Surrogate-model predictions for possibly hypothetical materials (not simulated directly)

ML-DFT (r2SCAN) gives Pd4Cu5Zn (P4/m) a bulk modulus of 171 GPa.

ML-r2SCAN+rVV10 gives Sn(SeO3)2 (stannic selenite) (P-3, trigonal) an energy of formation of -1.13 eV/atom.